Estimates from a network trained on simulations for materials that may not exist (not calculations)

According to ML-DD-RSH-CAM, substitutional Ga on the Ge site in hexagonal Ca3Ge4 [P63/m, #176] (remark: further charges may be stable) has a transition level above valence band (0/-1) of 0.29 eV.
According to ML-r2SCAN, scandium dissolved at low concentration in cubic Ir [Fm-3m, #225] has a heat of solution from its element of -2.41 eV.
According to ML-r2SCAN, a (001)-oriented tetragonal KGa6As5Te2 surface [P-4m2, #115] has an ionization potential of 1.78 eV.
According to ML-HSE06 with spin–orbit coupling, the InAs/In0.1875Al0.8125As0.75Sb0.25 heterojunction, strained to InP (001) (remark: this method failed a lab check) has an electron barrier from the first layer into the second of 1.09 eV.
According to ML-r2SCAN, monoclinic LaRhGe [P21/c, #14] has an energy of formation of -0.99 eV per atom.
At the ML-r2SCAN level, a (22-1)-oriented monoclinic Cu3SbS3 surface [P21/c, #14] shows a surface energy of 0.29 J/m².
According to ML-HSE06 on a learned potential's paths, Hf vacancy hopping in cubic Hf3TiO8 [P-43m, #215] (ion charge: 2, path: the easiest) has a migration barrier of 2.67 eV.
At the ML-r2SCAN level, hexagonal SnSi6C7 [P63, #173] shows a bulk modulus of 214 GPa.
According to ML-r2SCAN, tetragonal SrMgRhSn2 [P4/nmm, #129] has an energy of formation of -0.60 eV per atom.
According to ML-r²SCAN+rVV10, melt-quenched amorphous Si0.64Mg0.31Zr0.05O1.69 (remark: a learned potential made the glass) has a Young's modulus of 83 GPa.
At the ML-r²SCAN+rVV10 level, rhombohedral Ca2HgI6 [R-3m, #166] shows a mean electron mass of 0.45 electron masses.
According to ML-HSE06 with spin–orbit coupling, the Ge1−xSnx (x = 0.0625)/Si1−xGex (x = 0.875) heterojunction, strained to Si0.9375Sn0.0625 (001) (remark: this method failed a lab check) has a hole barrier from the first layer into the second of 0.27 eV.
At the ML-r2SCAN level, a (210)-oriented cubic PtGe2 surface [Pa-3, #205] shows a work function of 4.63 eV.
According to ML-r²SCAN with HSE06's shift, amorphous Hf61Al31Zr8 oxide (remark: a learned potential made the glass; this method failed a lab check) has an estimated Tauc gap of 5.52 eV.
According to ML-r2SCAN, a (100)-oriented monoclinic Ba5Ce3EuSbO15 surface [C2/m, #12] has a surface energy of 0.97 J/m².
According to ML-r²SCAN+rVV10, cubic BaPtAs has an energy of formation of -1.14 eV per atom.